crystal  functional  remark  W_sep [J/m²]
WS2 bilayer (space group No. 160)  ML-r²SCAN+rVV10  this method failed a lab check  0.344
bilayer MgB2Se6  ML-r²SCAN+rVV10  this method failed a lab check  0.264
bilayer Cd2SbO2  ML-r²SCAN+rVV10  this method failed a lab check  0.409
bilayer Li3TeO3(OH)  ML-r²SCAN+rVV10  this method failed a lab check  0.290